crystal, functional, remark, result
"GaAs1−xSbx (x = 0.375)/InxGa1−xP (x = 0.9375), pseudomorphic on GaSb(001)", ML-HSE06 + spin-orbit coupling, this method failed a lab check, band offset VBM(GaAs0.625Sb0.375) − VBM(In0.9375Ga0.0625P) 0.66 eV
"Ge/Si1−xGex (x = 0.40625), pseudomorphic on Ge(110)", ML-HSE06 + spin-orbit coupling, this method failed a lab check, band offset VBM(Ge) − VBM(Si0.59375Ge0.40625) 0.36 eV
AlAs/In0.75Al0.25As on InP(001), ML-HSE06 + spin-orbit coupling, this method failed a lab check, band offset VBM(AlAs) − VBM(In0.75Al0.25As) -0.32 eV
"AlxGa1−xAs (x = 0.5625)/InxAl1−xP (x = 0.25), pseudomorphic on GaAs(001)", ML-HSE06 + spin-orbit coupling, this method failed a lab check, band offset VBM(Al0.5625Ga0.4375As) − VBM(In0.25Al0.75P) 0.53 eV